Estimates, from a fitted model

ML-estimated compression modulus [GPa]:
Au0.9Rh0.1S2 | 37.2
Zr0.92In0.08O1.971 | 185
Sn₁.₀₃Te₀.₉Se₀.₁ | 38.5
BrRhP | 68
Na3InF6 | 41.8
YbPRu | 153
EuCoS₃ | 71
Ni₀.₀₃Cu₀.₉₇ | 142
Ti6GaGeSb4 | 111
YbOsC₄ | 154
FeInSe | 53
LiYCr₄O₈ | 184
Cr₃OI | 60
Li₇Ca₄N₄₅ | 30.1
NbMoRh | 250
Tb₂Eu₃Ti₂Pd₉S₁₉ | 79
As2Ni3Se8 | 42.1
YRu4Sb12 (Im-3) | 100
LiPrSe₂O₈ | 72
Y3Sn4Pd8 (P63mc) | 113
ScAl₀.₉₆Ga₀.₀₄O₃ | 218
Na3ScCl6 | 20.1
BaSi₃Te₇ | 19.6
TaNiP | 225